{"formula": "Sb2Te(0001) (P-3m1) on SrPd5(10-10) (P6/mmm)", "xc": "ML-r2SCAN+rVV10", "shortest distance across [Å]": 2.51}
{"formula": "TiSnMn", "sg": "Imma", "xc": "ML-r²SCAN", "log moment slope with log volume": 1.18}